Estimated by a model fitted to DFT

Task: estimate the surrogate HSE06 result for substitutional O on the C site directly beside Cl at a site normally held by C in cubic diamond (C).
Answer: energy released by the reaction Cl_C(+2) + O_C(+1) → Cl_C–O_C(+3) 2.96 eV

Q: What does ML-predicted HSE06 give for interstitial Mn with one C atom in place of a host Si atom as its nearest neighbour in silicon?
A: The binding energy with the Fermi level at the conduction band's bottom is 0.19 eV.

Task: estimate the ML-estimated HSE06 result for the Ca_Hf-Co_i pair in monoclinic HfO2 [P21/c].
Answer: binding energy with pair and constituents neutral 5.88 eV

Q: What does estimated HSE06 give for one In atom in place of a host Al atom and the La-on-Al substitution on neighbouring sites in α-Al2O3?
A: The complex binding energy, In_Al(0) + La_Al(+2) → In_Al–La_Al(+2) is 0.21 eV.

Q: What does ML-predicted HSE06 give for the V_Si defect as a nearest neighbour of a single As atom replacing N in β-Si3N4?
A: The pair binding energy at total charge 0 is 6.5 eV.

Q: What does estimated HSE06 give for the O_C-Te_Si pair in 4H-SiC [P63mc] (remark: shallow levels aren't counted)?
A: The ε(+1/0) − E_V is 2.41 eV.

Task: estimate the ML-predicted HSE06 result for the Sc_In-Zr_In pair in bixbyite In2O3 [Ia-3] (remark: shallow levels aren't counted).
Answer: thermodynamic charge transition level (+2/+1) from the valence band 0.1 eV

Task: estimate the ML-predicted HSE06 result for Se on the O sublattice adjacent to I on the N sublattice in sinoite (Si2N2O).
Answer: binding energy (positive if they attract) (Fermi level at the conduction band's bottom) -0.07 eV

Task: estimate the ML-estimated HSE06 result for a complex of a Be_Sn substitution and a C atom occupying an O site in litharge-type SnO.
Answer: neutral binding energy 1.4 eV

Task: estimate the surrogate HSE06 result for the Hf_Ga-Zn_Ga complex in wurtzite GaN [P63mc].
Answer: binding energy when E_F lies at the conduction band's bottom 0.57 eV

Task: estimate the ML-r2SCAN result for the -1 state of Sb_i in ZrSiO4 (zircon-type).
Answer: migration barrier 0.48 eV

Q: What does ML-predicted HSE06 give for Mg on the Zn site next to a N atom occupying a Te site in zinc-blende ZnTe?
A: The binding energy (positive if they attract) (between neutral defects) is 0.51 eV.

Q: What does estimated HSE06 give for a fluorine atom at an interstitial site beside molybdenum replacing a gallium atom in beta-Ga2O3?
A: The binding energy (positive if they attract) (between neutral defects) is 2.52 eV.

Task: estimate the estimated HSE06 result for the 1NN complex of a single C interstitial with interstitial Ni in quartz-type GeO2 (remark: shallow levels aren't counted).
Answer: ε(+2/+1) above the valence band maximum 2.86 eV

Task: estimate the estimated HSE06 result for O-site Cl with an adjacent O vacancy in the +1 charge state in ZrO2 (tetragonal).
Answer: activation energy for migration 2.66 eV

Q: What does ML-HSE06 give for Lu on Si's site next to interstitial Cu in alpha-quartz SiO2 (remark: shallow levels aren't counted)?
A: The energy of the 0/-2 transition above the valence band top is 6.68 eV.

Q: What does estimated HSE06 give for substitutional C on the As site immediately neighbouring Sb occupying one B site in c-BAs?
A: The energy released by the reaction C_As(-1) + Sb_B(0) → C_As–Sb_B(-1) is 1.04 eV.

Q: What does surrogate HSE06 give for the B_Ga-Cl_As complex in zinc-blende GaAs [F-43m]?
A: The reaction energy gain for B_Ga(0) + Cl_As(0) → B_Ga–Cl_As(0) is 0.32 eV.

Q: What does surrogate HSE06 give for the 1NN complex of a single La atom replacing Ga with the P monovacancy in 3C-GaP?
A: The fixed-charge binding energy for La_Ga(0) + v_P(-3) → La_Ga–v_P(-3) is 1.24 eV.

Q: What does ML-HSE06 give for Nb on the La sublattice directly beside Cl substituting for O in hexagonal La2O3?
A: The binding energy (positive if they attract) (Cl_O(+3) + Nb_La(+2) → Cl_O–Nb_La(+5)) is 0.06 eV.

Task: estimate the surrogate HSE06 result for the B-on-Si substitution next to the Ta-on-Hf substitution in zircon-type HfSiO4 (remark: shallow levels aren't counted).
Answer: E_C − ε(-2/-4) 0.36 eV

Task: estimate the estimated HSE06 result for a single As atom replacing N in the first coordination shell of the Al vacancy in wurtzite AlN (remark: shallow levels aren't counted).
Answer: position of the -2/-3 level above the VBM 3.86 eV

Task: estimate the ML-predicted HSE06 result for mobile interstitial O with charge 0 in zinc-blende AlAs.
Answer: long-range migration barrier 2.2 eV

Q: What does ML-r2SCAN give for the Cl_O-V_O pair with charge +1 in TiO2 [P42/mnm] (rutile)?
A: The migration barrier is 2.63 eV.

Task: estimate the ML-estimated HSE06 result for Ge in place of one Mg atom paired with Zr on the Mg site in MgO [Fm-3m] (remark: shallow levels aren't counted).
Answer: transition level above valence band (+4/+2) 3.27 eV

Q: What does ML-estimated HSE06 give for the N_i defect directly beside one Na atom in place of a host Sr atom in tetragonal SrTiO3 [I4/mcm]?
A: The binding energy when E_F lies at mid-gap is 0.25 eV.

Task: estimate the ML-estimated HSE06 result for W occupying one Hf site next to the Fe-on-Hf substitution in HfZrO4 [Pc] (an ordered alloy).
Answer: fixed-charge binding energy (q = -6) -0.75 eV

Task: estimate the surrogate HSE06 result for interstitial W diffusion in InGaAs2 [P-4m2] (ordered zinc-blende, charge 0).
Answer: rate-limiting migration barrier 0.97 eV

Task: estimate the estimated r2SCAN result for mobile interstitial Ti carrying total charge +1 in BeO [P63mc] (wurtzite).
Answer: activation energy for migration 1.54 eV

Q: What does estimated HSE06 give for Be on W's site next to Li on W's site in 2H-WS2?
A: The binding energy with the Fermi level at mid-gap is 0.62 eV.

Task: estimate the ML-estimated r2SCAN result for interstitially diffusing Cd carrying total charge 0 in bulk hexagonal BN.
Answer: migration energy 0.08 eV

Q: What does surrogate r2SCAN give for the S_Te-V_Te pair with charge +1 in CdTe (zinc-blende)?
A: The migration barrier is 1.4 eV.